Output of a DFT surrogate for materials that may not exist (not simulated directly).

| formula | space group | functional | remark | result |
|---|---|---|---|---|
| Ba6AuN3(100) surface | P21/m, No. 11 | an ML model of the study of adsorption in HSE06+D4 (starting from r²SCAN's structures) | - | adsorption energy of H by HSE06+D4 -0.92 eV |
| Pm-3m TiRe(110) on R-3m Sr3V2O8(0001) | - | ML-r²SCAN+rVV10 with HSE06 band edges | this method failed a lab check | electron barrier 0.55 eV |
| CsCa$_3$LaSi$_8$Ge$_2$ | F$\bar{4}$3m | ML-r2SCAN | - | shear modulus 37.3 GPa |
| NbVSe$_4$ | Pm | ML-r²SCAN+rVV10 | - | estimated band gap 0.00 eV |